| formula | symmetry | functional | intrinsic resistivity at 300 K [uOhm cm] |
|---|---|---|---|
| GeCu | R-3m | ML-DFT-PBEsol | 8.5 |